Machine-learning estimates, not calculations

Al1 N1, substitutional Cl impurity at the N site paired with a substitutional I impurity at the N site by ML-predicted HSE06 (remark: shallow levels aren't counted) -> E(4+/2+) - E_VBM 3.57 eV
monoclinic HfO₂, O on the Hf site paired with interstitial O by ML-predicted HSE06 (remark: shallow levels aren't counted) -> E(2+/+) - E_VBM 1.01 eV
2H-MoS₂, substitutional Si impurity at the Mo site paired with an interstitial F atom by ML-HSE06 (remark: shallow levels aren't counted) -> E(2-/3-) - E_VBM 1.24 eV
α-quartz SiO2 (space group P3221), vacancy of Si next to interstitial N by surrogate HSE06 (remark: shallow levels aren't counted) -> E(3-/5-) - E_VBM 7.35 eV
orthorhombic N2 O1 Si2 (space group Cmc2₁), substitutional Ga impurity at the N site paired with N on the O site by ML-predicted HSE06 (remark: shallow levels aren't counted) -> E(0/-) - E_VBM 3.13 eV
Ga1 P1, substitutional C impurity at the Ga site paired with an interstitial F atom by ML-HSE06 (remark: shallow levels aren't counted) -> E(2+/+) - E_VBM 0.18 eV
As1 Ga1, substitutional Al impurity at the Ga site paired with a substitutional Li impurity at the Ga site by estimated HSE06 (remark: shallow levels aren't counted) -> E(0/-) - E_VBM 0.08 eV
Si, interstitial Cu atom paired with an interstitial Fe atom by ML-HSE06 (remark: shallow levels aren't counted) -> E(2+/+) - E_VBM 0.29 eV
zircon-type HfSiO₄, substitutional Sc impurity at the Si site paired with a substitutional Ti impurity at the Si site by ML-HSE06 (remark: shallow levels aren't counted) -> E(-/2-) - E_VBM 5.19 eV
anatase TiO₂ (space group I4₁/amd), substitutional La impurity at the Ti site paired with a substitutional Mg impurity at the Ti site by ML-HSE06 (remark: shallow levels aren't counted) -> E(0/-) - E_VBM 1.14 eV
θ-Al2O3 (space group C2/m), Mg on Al's site next to interstitial Li by ML-HSE06 (remark: shallow levels aren't counted) -> E(+/0) - E_VBM 0.12 eV
monoclinic Ga₂O₃, Ga on the O site paired with a substitutional Mo impurity at the Ga site by surrogate HSE06 (remark: shallow levels aren't counted) -> E(+/0) - E_VBM 2.85 eV
Mg1 O1, substitutional C impurity at the O site paired with a substitutional Hf impurity at the Mg site by ML-estimated HSE06 (remark: shallow levels aren't counted) -> E(4+/2+) - E_VBM 1.36 eV
zircon (ZrSiO₄), substitutional Re impurity at the Si site paired with a substitutional Te impurity at the O site by ML-predicted HSE06 (remark: shallow levels aren't counted) -> E(3+/2+) - E_VBM 2.39 eV
alpha-quartz GeO₂ (space group P3₁21), substitutional Be impurity at the Ge site paired with a substitutional P impurity at the Ge site by ML-predicted HSE06 (remark: shallow levels aren't counted) -> E(+/0) - E_VBM 1.8 eV
cubic C (space group Fd3̄m), substitutional P paired with an interstitial Cu atom by surrogate HSE06 (remark: shallow levels aren't counted) -> E(0/-) - E_VBM 5.15 eV
Ge, substitutional N paired with substitutional Pt by ML-HSE06 (remark: shallow levels aren't counted) -> E(0/-) - E_VBM 0.23 eV
monoclinic ZrO₂, substitutional La impurity at the Zr site paired with an interstitial Cr atom by ML-estimated HSE06 (remark: shallow levels aren't counted) -> E(0/-) - E_VBM 4.13 eV
Te1 Zn1, substitutional N impurity at the Te site paired with interstitial Te by surrogate HSE06 (remark: shallow levels aren't counted) -> E(0/-) - E_VBM 0.67 eV
rhombohedral LaAlO₃, substitutional Sc impurity at the La site paired with a substitutional W impurity at the Al site by estimated HSE06 (remark: shallow levels aren't counted) -> E(0/-) - E_VBM 4.94 eV
tungstenite (WS₂) (space group P6₃/mmc), substitutional Cl impurity at the S site paired with a substitutional Y impurity at the W site by surrogate HSE06 (remark: shallow levels aren't counted) -> E(0/-) - E_VBM 0.28 eV
cubic Cu2 O1 (space group Pn3̄m), substitutional P impurity at the Cu site paired with a vacancy on the O sublattice by ML-HSE06 (remark: shallow levels aren't counted) -> E(2+/+) - E_VBM 0.58 eV
monoclinic Hf1 O4 Zr1 (space group Pc), vacancy on the Zr sublattice paired with interstitial O, ordered arrangement of the alloy atoms by ML-predicted HSE06 (remark: shallow levels aren't counted) -> E(2+/0) - E_VBM 1.04 eV
Ga1 N1, substitutional Re impurity at the Ga site paired with an interstitial H atom by ML-HSE06 (remark: shallow levels aren't counted) -> E(4+/3+) - E_VBM 0.09 eV